Estimates, from a fitted model

For each compound: ML-estimated Young modulus [GPa]; ML-estimated modulus of compression [GPa]
Nb$_{8.09}$Co$_{4.91}$: 220, 213
Gd$_{8.78}$Co$_{4.22}$: 42, 44.7
Sr$_2$In: 27, 23.6
NiO$_3$Zr: 230, 185
Ni$_{0.7}$Cu$_{0.3}$: 190, 170
Sm$_2$Ti$_3$Si$_4$: 180, 108
Ti3AlFN: 240, 168
NbC$_{0.8004}$Sb$_{0.0696}$: 350, 242
LuZrNbTiMoC$_5$: 390, 230
Ti$_{0.5}$Hf$_{0.5}$N: 430, 272
ErSiMn: 150, 103
KCa(OsAs)$_4$: 110, 81
LiZnAsO$_4$: 74, 65
Fe$_{3.12}$Ge$_{0.88}$N$_{0.95}$: 210, 182
V$_3$RhC$_2$: 320, 254
Sr3CaPrAs2P2: 74, 47.3